Estimates, from a fitted model

For each compound: ML-estimated bulk modulus [GPa]; ML-estimated highest phonon frequency [cm⁻¹]; ML-estimated mean atomic volume [Å³]; ML-estimated thermal conductivity κ [W/(m K)]; ML-estimated enthalpy of formation [eV/atom]
Hf0.99Tm0.01Ga0.8, 127 280 18.8 12.3 -0.53
NdY3Rh4O12, 197 660 11.6 3.67 -2.49
Co3Be6Au5O16F, 115 890 11.0 5.1 -1.54
Ni2O3, 177 640 9.3 9.4 -1.02
P2_1/c Ce2Te3MoO13, 59 900 14.7 1.22 -2.16
Sn(Mo3Se4)2, 59 310 21 1.40 -0.55
Ti0.8Mn2.2, 124 310 13.0 11.4 -0.25
Pr2MnSi, 54 300 25 2.06 -0.51
Be3Al1.89Cr0.11Si6O18, 172 1200 11.8 8.8 -3.16
I-43d H3N4, 9.4 3300 9.7 2.92 0.19
Pm-3m Al3.03Pt0.97, 139 370 15.4 24.7 -0.66
Pb0.44Sr0.56Ti0.995Mn0.005O3, 132 760 12.2 2.75 -3.05
P6_3/mmc K0.92Li0.08HgSb, 23.6 200 33 0.96 -0.37
Ca4Ta2O9, 127 800 13.0 3.70 -3.37
R3m CoTe, 74 240 18.2 14.2 -0.19
CeSn12Ru4, 98 240 22 2.11 -0.29
Pm-3m BaNaF3, 55 340 15.6 2.71 -3.70
GaBaO2, 84 660 17.0 2.99 -2.56
Fe3P0.78S0.22, 155 460 11.8 3.29 -0.32
La0.15Pr1.85B3F, 110 830 15.2 12.6 -1.28
C2/m Yb2Te3, 45.5 140 32 1.10 -1.46
Cr2AsN, 149 570 11.8 6.3 -0.44
Mg0.82Fe0.18O, 162 530 9.5 8.3 -2.79
Im-3 TbZn4P12, 69 460 18.9 3.00 -0.44
LiZnF3, 79 550 10.3 3.65 -2.86
TbTe2BrO4, 48.1 680 18.2 1.64 -1.94
Ca(LiBr3)4, 14.5 320 28 0.57 -1.30
Ga0.8Co6.32Ti0.616Mn0.264, 178 310 11.9 16.5 -0.17
Ni6In4.9Mg0.1, 123 270 15.9 32.2 -0.23
BaAlS2F, 48.0 540 22 1.51 -2.52
Al7N3, 126 640 12.8 27.3 -0.78
Rb0.75Cs0.25, 2.35 130 96 29.6 -0.02